# A fitted model's guesses for known or invented materials (not first-principles results)

1. monoclinic YCeTl2S4 (P2/m, no. 10): ML-r2SCAN+rVV10 shifted to the HSE06 gap birefringence at 589 nm 0.045
2. monoclinic Lu7HoC4O20 (Cc, no. 9): ML-r2SCAN shifted to the HSE06 gap birefringence at 589 nm 0.072
3. tetragonal HfY2N2S2 (I4/mmm, no. 139): ML-r2SCAN shifted to the HSE06 gap birefringence at 589 nm 0.057
4. Ba2TaO3N (Cmcm): ML-r2SCAN shifted to the HSE06 gap birefringence at 589 nm 0.44
5. KNaGa2H8 (Imm2): ML-r2SCAN shifted to the HSE06 gap birefringence at 589 nm 0.0133
6. CaCd2Cl6 (C2/m): ML-r2SCAN+rVV10 shifted to the HSE06 gap birefringence at 589 nm 0.035
7. monoclinic C8H22N2O7 (P21, no. 4): ML-r2SCAN+rVV10 shifted to the HSE06 gap birefringence at 589 nm 0.052
8. monoclinic CuFeO3H2F (P21/m, no. 11): ML-r2SCAN+U shifted to the HSE06 gap birefringence at 589 nm 0.117
9. tetragonal Sn7HfBa8O24 (I4mm, no. 107): ML-r2SCAN shifted to the HSE06 gap birefringence at 589 nm 0.0067
10. triclinic In2ScNd3Sr6O15 (P1, no. 1): ML-r2SCAN shifted to the HSE06 gap birefringence at 589 nm 0.0246
11. C6H20CuNiO16 (P-1): ML-r2SCAN+U shifted to the HSE06 gap birefringence at 589 nm 0.134
12. triclinic C12H8F12I2Mn2 (P-1, no. 2): ML-r2SCAN+rVV10 shifted to the HSE06 gap birefringence at 589 nm 0.161
13. Ba2InBi4SbS11 (P-1): ML-r2SCAN+rVV10 shifted to the HSE06 gap birefringence at 589 nm 0.31
14. tetragonal Cd2HgMgS4 (I-42m, no. 121): ML-r2SCAN+rVV10 shifted to the HSE06 gap birefringence at 589 nm 0.0188
15. orthorhombic MgTb2S4 (Cmc21, no. 36): ML-r2SCAN shifted to the HSE06 gap birefringence at 589 nm 0.057
16. LuTl3Ti2O10 (P21/m): ML-r2SCAN+U shifted to the HSE06 gap birefringence at 589 nm 0.108
17. triclinic C12H11Cl2N3Zn (P-1, no. 2): ML-r2SCAN+rVV10 shifted to the HSE06 gap birefringence at 589 nm 0.42
18. monoclinic UPu2Na3Se6 (C2/m, no. 12): ML-r2SCAN+rVV10 shifted to the HSE06 gap birefringence at 589 nm 0.61
19. RbK2Cu3As2 (R-3m): ML-r2SCAN shifted to the HSE06 gap birefringence at 589 nm 0.38
20. trigonal Sn2CsFrSb2 (P3m1, no. 156): ML-r2SCAN+rVV10 shifted to the HSE06 gap birefringence at 589 nm 0.92
21. Ag2MnGeSe4 (I-42m): ML-r2SCAN shifted to the HSE06 gap birefringence at 589 nm 0.213
22. Ra6Sb3As (P21/c): ML-r2SCAN+rVV10 shifted to the HSE06 gap birefringence at 589 nm 0.27
23. monoclinic C2H8AuBrO4S2 (C2/c, no. 15): ML-r2SCAN+rVV10 shifted to the HSE06 gap birefringence at 589 nm 0.146
24. CdPCN (P21/c): ML-r2SCAN+rVV10 shifted to the HSE06 gap birefringence at 589 nm 0.42
25. monoclinic Mn3Co3Cs2O16 (Cm, no. 8): ML-r2SCAN+U shifted to the HSE06 gap birefringence at 589 nm 0.51
26. C8H14MgN4O8 (P21/c): ML-r2SCAN+rVV10 shifted to the HSE06 gap birefringence at 589 nm 0.29
27. monoclinic NpScBa2S6 (P21/c, no. 14): ML-r2SCAN+rVV10 shifted to the HSE06 gap birefringence at 589 nm 0.138
28. tetragonal S14H26MnO6 (I-4, no. 82): ML-r2SCAN+rVV10 shifted to the HSE06 gap birefringence at 589 nm 0.033
29. Ba2PdSn2O8 (C2/m): ML-r2SCAN shifted to the HSE06 gap birefringence at 589 nm 0.148
30. Mg4SbBr5 (I41/amd): ML-r2SCAN+rVV10 shifted to the HSE06 gap birefringence at 589 nm 0.044
31. rhombohedral FeAlTi2Ac2O9 (R32, no. 155): ML-r2SCAN+U shifted to the HSE06 gap birefringence at 589 nm 0.231
32. rhombohedral Tl2NaP3S6O24 (R3m, no. 160): ML-r2SCAN+U shifted to the HSE06 gap birefringence at 589 nm 0.0169